Estimates, from a fitted model

Caption: Na0.98Fe0.4Co0.6O2 unit cell. ML-estimated linear coefficient of thermal expansion: 9.7 10⁻⁶/K.